The (021) surface of Zn3Zr2O7 [Cmcm] (from the bulk band edges) was studied in ML-hybrid DFT (HSE06), where its electron affinity equals 2.81 eV. ZnMn3Te4 [Cccm] was studied in ML-r2SCAN+rVV10, where its distance to the next valence band of its spin equals 0.013 eV.